Rough figures, taken from calculations and perturbed at random.

Approximate PBE0 transition level above valence band (+1/0) for a Ti_Al-Ca_Al pair in sapphire (alumina): about 0.81 eV.
For the transition level above valence band (+2/+1) of a vacancy of O next to a vacancy of O in rutile SnO2 (P42/mnm) (remark: at or just beyond a band edge in HSE06), approximate hybrid DFT (HSE06) yields 3.14 eV.
With exchange and correlation described by approximate hybrid DFT (HSE06), the transition level above valence band (+3/+2) for a V_O-La_Al pair in corundum (alumina) (remark: a lower state of La_Al–v_O(+3) may be missing) is about 0.27 eV.
The transition level above valence band (+1/0) obtained with approximate DFT (r2SCAN) for Si on Ga's site next to a vacancy of N in wurtzite GaN (P63mc) is 2.0 eV.
Note that the approximate PBE0 transition level above valence band (+2/+1) for an Y_Ge-Si_Ge pair in quartz-type germanium dioxide (remark: Si_Ge–Y_Ge can rearrange into a lower defect; the host may rearrange around Si_Ge–Y_Ge(+1); the host may rearrange around Si_Ge–Y_Ge(+2)) is 0.53 eV.
Our approximate DFT (r2SCAN) estimate of the transition level above valence band (+3/+1) for a vacancy of O next to interstitial H in rhombohedral LaAlO3 (R-3c) (remark: the atom fills the vacancy) is 1.06 eV.
Within approximate DFT (r2SCAN), the transition level above valence band (+4/+2) for a Mg_Ga-C_N pair in wurtzite gallium nitride (P63mc) comes to -0.05 eV.
Note on a Zr_Si-Zr_Si pair in quartz (silica) (P3221): transition level above valence band (0/-1) with approximate hybrid DFT (HSE06) is 6.63 eV.
According to approximate PBE0, the transition level above valence band (-1/-2) for an Y_Zr-N_O pair in zircon-type ZrSiO4 equals 3.57 eV.
For a La_Zr-Al_Hf pair in HZO (Pc, atomically ordered alloy) (remark: the host may rearrange around Al_Hf–La_Zr(+1); a lower state of Al_Hf–La_Zr(+1) may be missing; Al_Hf–La_Zr(0) can rearrange into a lower defect; the host may rearrange around Al_Hf–La_Zr(0); Al_Hf–La_Zr can rearrange into a lower defect), the transition level above valence band (+1/0) at the approximate hybrid DFT (HSE06) level of theory is 1.08 eV.
The transition level above valence band (-1/-2) for a Nb_Hf-N_O pair in monoclinic hafnium oxide (P21/c), according to approximate DFT (r2SCAN), is 4.22 eV.
For a Mg_Si-C_N pair in β-silicon nitride (remark: C_N–Mg_Si can rearrange into a lower defect), the approximate PBE0 transition level above valence band (+1/0) is 0.80 eV.
Using approximate DFT (r2SCAN), we find that the transition level above valence band (-1/-2) for Si on Al's site next to a vacancy of As in zinc-blende AlAs (F-43m) (remark: Si_Al–v_As(-2) can rearrange into a lower defect; Si_Al–v_As can rearrange into a lower defect; at or just beyond a band edge in HSE06) is about 2.29 eV.
If you need the transition level above valence band (0/-1) for a Ca_Y-Al_Y pair in cubic yttrium oxide, approximate PBE0 gives about 1.6 eV.
The predicted transition level above valence band (+1/0) for O vacancy in monoclinic HfO2 (P21/c), using approximate PBE0, is about 4.8 eV.
With approximate DFT (r2SCAN), the transition level above valence band (-1/-2) for an O_N-C_Si pair in beta-silicon nitride is 4.35 eV.
Density functional theory with approximate DFT (r2SCAN) puts the transition level above valence band (+2/+1) for a Hf_La-F_O pair in hexagonal lanthanum oxide (P-3m1) at about 3.3 eV.
